ML-r2SCAN meta-GGA predicts that Pt31GeS32 (Amm2) has a shear modulus μ of 33 GPa.
ML-r2SCAN meta-GGA predicts that Sr4ZnAu3 (Imm2, #44) has a shear modulus μ of 15 GPa.
ML-r2SCAN+rVV10 predicts that KHoTe4 (P4/nbm, #125) has a shear modulus μ of 20 GPa.
ML-r2SCAN meta-GGA predicts that BaTa2O3(PO4)2 (R-3m, #166) has a shear modulus μ of 55 GPa.
ML-r2SCAN+rVV10 gives C8H8Cl2CuN4O8 (C2/c, #15) a shear modulus μ of 11 GPa.
ML-r2SCAN meta-GGA gives CaIn5Ga (P4/mmm) a shear modulus μ of 13 GPa.
ML-GGA-PBEsol gives Fr2In4Pd3Se7S (P1, #1) a shear modulus μ of 9 GPa.
ML-r2SCAN+rVV10 gives Ni6Sb12Pt3Au (Pm, #6) a shear modulus μ of 50 GPa.
ML-r2SCAN meta-GGA gives RbFeC2 (Fd-3m) a shear modulus μ of 45 GPa.
ML-r2SCAN meta-GGA predicts that Ta7Co5Au15 (I4/mmm, #139) has a shear modulus μ of 52 GPa.
ML-r2SCAN meta-GGA predicts that Y4HfN5 (I4, #79) has a shear modulus μ of 135 GPa.
ML-r2SCAN+rVV10 predicts that Y4BiAs3 (P63/mmc, #194) has a shear modulus μ of 48 GPa.
ML-r2SCAN meta-GGA gives Hf6CuNi2As3 (P-62m, #189) a shear modulus μ of 77 GPa.
ML-r2SCAN meta-GGA predicts that La2Pd3GaSi4 (P-4m2, #115) has a shear modulus μ of 52 GPa.
ML-r2SCAN+rVV10 gives Co2AuTe6 (C2/m, #12) a shear modulus μ of 26 GPa.
ML-r2SCAN meta-GGA gives Hf5Zn (Cmmm, #65) a shear modulus μ of 52 GPa.